## amorphous As20Al20Se60
ML-r2SCAN results
remark: a learned potential made the glass
static dielectric constant: 10.2

## ErOBr (space group R-3m)
ML-r2SCAN+rVV10 results
remark: without LO-TO splitting
highest optical phonon frequency at Γ: 513 cm⁻¹

## CaIn2O4 (space group Fd-3m), H_i, growth conditions most conducive to defect formation
ML-r2SCAN with HSE06 band edges results
remark: further charges may be stable
E_form (EF at midgap): 0.26 eV

## Nb5Sb4 on ZnO(10-10)
ML-r2SCAN with HSE06 band edges results
remark: this method failed a lab check
electron Schottky barrier: -0.12 eV